Estimates, from a fitted model

# ML-estimated phonon thermal conductivity [W/mK]; ML-estimated Young's modulus [GPa]; ML-estimated formation enthalpy [eV/atom]
Na5Si0.3Ge0.7P3 is 1.06 42.3 -0.54
Al6O5 is 18.3 216 -2.59
Pb0.2Sn0.8Se0.08Te0.92 is 1.29 58 -0.32
NbRb7Sb4 (Pmn21) is 0.412 16.5 -0.51
GeSn2Sb3 is 2.92 67 -0.05
In0.64Fe0.36Sb is 1.89 77 -0.08
Ho0.89Ru4Sb9.616As2.404 is 1.58 136 -0.36
Ta0.81Co0.95Rh0.05Sb is 2.80 188 -0.32
SnCrTe3 is 1.54 41.0 -0.31
Pt0.99Rh0.01As2 (Pa-3) is 18.3 235 -0.61
SZn3GeSe3 is 3.17 61 -0.69
Al3C5CeNi2Yb is 11.0 192 -0.46
NiN3 is 19.2 136 0.50
SnFeTa is 5.9 182 -0.08
BiCd2YbAs (P-3m1) is 1.55 63 -0.53
Ce0.91Fe3.85Ru0.15Sb11.97 is 1.49 141 -0.23